crystal  method  remark  electron barrier height [eV]
VN(100)/Xe(100) interface  ML-r2SCAN+rVV10 with HSE06 band edges  this method failed a lab check  2.41
1L WSSe (S side down) supported on In(101)  ML-r2SCAN+rVV10 with HSE06 band edges  this method failed a lab check  0.25